Predictions of a model fitted to DFT for possibly hypothetical materials.

Ag2InGaS4 (I-4), Ag vacancy migration, ion charge: 1, path: the easiest by ML-r2SCAN on a learned potential's paths -> activation barrier for hopping 0.62 eV
SrHg2P2 (P-3m1) by ML-r2SCAN (remark: without LO-TO splitting) -> top zone-centre optical mode 251 cm^-1
calcium metavanadate (C2/m), Cl_O defect, in the growth regime where the defect forms most readily by ML-r2SCAN with HSE06 band edges (remark: further charges may be stable) -> defect formation energy at mid-gap 0.48 eV
glassy Si-doped Y2O3 (19 cation % Si) by ML-HSE06 (remark: a learned potential made the glass) -> estimated energy gap including band tails 5.14 eV
thorium tetrachloride (I41/amd), Y_Th defect by ML-r2SCAN+rVV10 with HSE06 band edges (remark: further charges may be stable) -> acceptor ionization energy (1-/0) 1.20 eV
LaTaO4 (100) with a LaRh2 (111) overlayer by ML-r2SCAN+rVV10 (remark: this method failed a lab check) -> work of separation per unit area 1.87 J m-2
HfTi2Pt9 (P4/mmm), Hf–Ti antisite pair, charge: 0 by ML-r2SCAN -> energy cost of swapping two nearby atoms -0.10 eV
Nb3SiC (Cmcm), (130) facet by an ML model of the study of adsorption in HSE06 (starting from r2SCAN's structures) -> HSE06 adsorption energy of H -1.18 eV
BeSnAsP (I212121) by ML-r2SCAN (remark: without LO-TO splitting) -> top zone-centre optical mode 555 cm^-1
hexagonal ZnS (0001)A [4H polytype] with a ZrW2 (111) overlayer by ML-r2SCAN+rVV10 (remark: this method failed a lab check) -> work of separation per unit area 2.97 J m-2
Ti3VNi2 (Fd-3m) by ML-r2SCAN -> K_0 155 GPa
TlNbH2Cl8 (P-1) by ML-r2SCAN+rVV10 -> m_h* 2.54 m0